These calculated values have been blurred a little, so none is exact

formula	space group	system	theory	remark	result
BeO	P63mc	Ru migration by the interstitial mechanism, wurtzite, charge +2	approximate DFT (r2SCAN)	-	barrier to long-range migration in three dimensions 3.26 eV
rock-salt TaC	-	diffusion of C-site O via C vacancies	approximate DFT (r2SCAN)	-	barrier to long-range migration in three dimensions 3.29 eV
bulk 2H-WSe2	-	In hopping between interstitial positions, q = +1	approximate hybrid DFT (HSE06)	r2SCAN's barrier changed by -0.24 eV from the smaller supercell to the larger, so it may not be converged in the cell's size	migration energy barrier Em parallel to the (0 0 1) plane 1.2 eV
In2O3	Ia-3	Si migration by the interstitial mechanism, bixbyite, charge +4	approximate DFT (r2SCAN)	-	barrier to long-range migration in three dimensions 2.34 eV
rhombohedral YOF	-	In hopping between interstitial positions, q = +3	approximate DFT (r2SCAN)	r2SCAN's barrier changed by +0.36 eV from the smaller supercell to the larger, so it may not be converged in the cell's size; In r2SCAN the search met a form with two or more host atoms on other elements' sites, 3.2 eV under the path's top; The lowest form's or the saddle's largest moves, in the smaller cell and then in HSE06, add up to over 0.8 Å, so HSE06's value is less sure	migration energy barrier Em parallel to the (0 0 1) plane 3.25 eV
GaP	F-43m	S migration by the interstitial mechanism, zinc-blende, charge 0	approximate hybrid DFT (HSE06)	-	barrier to long-range migration in three dimensions 0.77 eV
orthorhombic YF3	-	Hf hopping between interstitial positions, q = +2	approximate DFT (r2SCAN)	At the highest saddle the closed shell isn't the lowest electronic state	migration energy along [0 1 0] 1.6 eV
Ge	Fd-3m	Cu migration by the interstitial mechanism, diamond-cubic, charge +1	approximate DFT (r2SCAN)	The lowest form's or the saddle's largest moves, in the smaller cell and then in HSE06, add up to over 0.8 Å, so HSE06's value is less sure	barrier to long-range migration in three dimensions 0.05 eV
ZrO2	P21/c	Ru migration by the interstitial mechanism, monoclinic, charge +4, unpaired electrons: 2	approximate hybrid DFT (HSE06)	-	migration energy along [1 0 1] 2.59 eV
Rh	Fm-3m	Cr migration by the vacancy mechanism, fcc, on Rh's site, paired with a vacancy of Rh	approximate DFT (r2SCAN)	-	barrier to long-range migration in three dimensions 1.67 eV
β-Si3N4	-	Ti hopping between interstitial positions, q = +2, unpaired electrons: 2	approximate hybrid DFT (HSE06)	-	migration energy along [0 0 1] 0.7 eV